Estimated by a model fitted to DFT

surrogate HSE06 hybrid DFT gives lanthanum at the zirconium position next to a zirconium vacancy (La(Zr)–V(Zr)) in ordered Hf0.5Zr0.5O2 [Pc] (ordered alloy) a pair binding energy for La(Zr)• + V(Zr)× -> (La(Zr)–V(Zr))• (energy cost of separating the pair) of 1.44 eV.
estimated HSE06 hybrid DFT predicts that F on O's site next to interstitial N in beta-Ga2O3 [C2/m] has a pair binding energy for Fermi level at the conduction band minimum (energy cost of separating the pair) of 1.13 eV.
ML-HSE06 hybrid DFT gives a sulfur substitutional next to the nitrogen interstitial (S(Ge)–N(i)) in Ge a pair binding energy for neutral defects (energy cost of separating the pair) of 1.42 eV.
ML-predicted HSE06 hybrid DFT gives Al on Si's site next to interstitial Mn in β-Si3N4 [P63/m] a pair binding energy for Al(Si)′ + Mn(i)• -> (Al(Si)–Mn(i))× (energy cost of separating the pair) of 0.89 eV.
surrogate HSE06 hybrid DFT predicts that lanthanum at the hafnium position next to the carbon interstitial (La(Hf)–C(i)) in zircon-type HfSiO4 has a pair binding energy for La(Hf)′ + C(i)•• -> (La(Hf)–C(i))• (energy cost of separating the pair) of 1.26 eV.
estimated HSE06 hybrid DFT gives calcium at the scandium position next to a scandium vacancy (Ca(Sc)–V(Sc)) in cubic Sc2O3 a pair binding energy for neutral defects (energy cost of separating the pair) of 1.24 eV.
estimated HSE06 hybrid DFT gives lutetium at the lanthanum position next to silicon at the lanthanum position (Lu(La)–Si(La)) in rhombohedral perovskite LaAlO3 a pair binding energy for Lu(La)× + Si(La)• -> (Lu(La)–Si(La))• (energy cost of separating the pair) of 0.19 eV.
surrogate HSE06 hybrid DFT gives aluminum at the gallium position next to a gallium vacancy (Al(Ga)–V(Ga)) in GaAs a pair binding energy for neutral defects (energy cost of separating the pair) of 0.03 eV.
estimated HSE06 hybrid DFT gives phosphorus at the oxygen position next to a native oxygen interstitial (P(O)–O(i)) in monoclinic ZrO2 [P21/c] a pair binding energy for P(O)••••• + O(i)× -> (P(O)–O(i))••••• (energy cost of separating the pair) of 3.7 eV.
surrogate HSE06 hybrid DFT gives a gold substitutional next to a magnesium substitutional (Au(C)–Mg(C)) in cubic diamond (C) a pair binding energy for Au(C)× + Mg(C)• -> (Au(C)–Mg(C))• (energy cost of separating the pair) of 6.33 eV.
ML-HSE06 hybrid DFT gives hafnium at the silicon position next to yttrium at the silicon position (Hf(Si)–Y(Si)) in zircon (ZrSiO4) a pair binding energy for Hf(Si)× + Y(Si)× -> (Hf(Si)–Y(Si))× (energy cost of separating the pair) of 0.14 eV.
ML-estimated HSE06 hybrid DFT gives arsenic at the hafnium position next to tantalum at the hafnium position (As(Hf)–Ta(Hf)) in baddeleyite-type HfO2 a pair binding energy for As(Hf)• + Ta(Hf)• -> (As(Hf)–Ta(Hf))•• (energy cost of separating the pair) of 0.03 eV.